# Estimates from a network trained on simulations for real and hypothetical materials (not simulated directly)

crystal	functional	remark	formation energy [eV/atom]
amorphous Hf0.74Si0.2Ta0.06O2.03	ML-r2SCAN+rVV10	a learned potential made the glass	-3.52
amorphous Hf0.53Nb0.21Ti0.15Ta0.11O2.16	ML-r2SCAN+rVV10	a learned potential made the glass	-3.39
amorphous La0.51Al0.49O1.5	ML-r2SCAN+rVV10	a learned potential made the glass	-3.51
amorphous Hf0.48La0.42Y0.1O1.74	ML-r2SCAN+rVV10	a learned potential made the glass	-3.77
amorphous Y0.6Si0.29Al0.11O1.645	ML-r2SCAN+rVV10	a learned potential made the glass	-3.55
Y0.8Si0.1B0.1 glass (density 2.551 g/cm³)	ML-r2SCAN+rVV10	a learned potential made the glass	-0.03
amorphous C51Ge25Te24	ML-r2SCAN+rVV10	a learned potential made the glass	0.06
amorphous In0.78Sn0.15Zn0.07O1.54	ML-r2SCAN+rVV10	a learned potential made the glass	-1.76
amorphous Ti76Zn24 oxide	ML-r2SCAN+rVV10	a learned potential made the glass	-3.00
amorphous Ga15S25Se60	ML-r2SCAN+rVV10	a learned potential made the glass	-0.15
amorphous In28As24Se32Te16	ML-r2SCAN+rVV10	a learned potential made the glass	-0.28
amorphous Ge6Te82P12	ML-r2SCAN+rVV10	a learned potential made the glass	0.13